Values estimated by a neural network for possibly hypothetical materials (not calculations)

formula  symmetry  functional  Debye temperature of the mean phonon frequency [K]
SrFeCo3Zr  P6/mmm  ML-r2SCAN  302
CuNi2Te3  P-62m  ML-r2SCAN+rVV10  254
Mg2Ru3Ge4  P63/mmc  ML-r2SCAN  352
MnCrO3  P-1  ML-r2SCAN  766